# Properties predicted by machine learning for materials that may not exist

Compound	Symmetry	Theory	Mean electron mass [electron masses]
As₃LaNd₂O₁₂	P-3, #147	ML-DFT-r2SCAN	0.65
LuGa(BO3)2	R-3	ML-DFT-r2SCAN	0.68
SrLaHf4N7	P21	ML-DFT-r2SCAN	0.62
Mn₃O₄₂P₄Po₇Ru₇	I4₁/amd, #141	ML-DFT-r2SCAN	5.1